A fitted model's guesses

We ran ML-r²SCANh on Bi2RuO5 (Cmc2_1) and found that its electronic part of the relative permittivity (εel) is 6.8.

We ran ML-DFT-r2SCAN on the (311) surface of Zr2CrOs (Fm-3m) and found that its workfunction is 3.5 eV.